Surrogate-model predictions

With ML-estimated HSE06, we obtain for B on Hf's site next to K on Hf's site in monoclinic HfO2 [P21/c] (remark: shallow levels aren't counted) a -2/-3 level, VBM-referenced of 2.44 eV.

With ML-predicted HSE06, we obtain for silver replacing an aluminum atom paired with a Ga_Al substitution in alpha-Al2O3 [R-3c] (remark: shallow levels aren't counted) a ε(-1/-2) − E_V of 2.24 eV.